Calculated results with some random noise added

* m-hafnium dioxide, pair made of a nitrogen-for-oxygen substitution and an oxygen vacancy: approximate hybrid DFT (HSE06) transition level below conduction band (0/-1) 1.24 eV
* carbon (No. 227), nitrogen–vacancy centre: approximate hybrid DFT (HSE06) transition level below conduction band (-1/-2) 0.77 eV
* 4H-carborundum, pair made of a boron-for-silicon substitution and a carbon vacancy: approximate hybrid DFT (HSE06) transition level below conduction band (0/-1) 0.13 eV